Surrogate-model predictions

Formula & Method & Work of interfacial separation [J m-2] \\
\hline
iron monosilicide (100) [P2$_{1}$3] covered by gallium selenide (0001) [P6$_{3}$/mmc] & estimated r2SCAN+rVV10 & 0.82 \\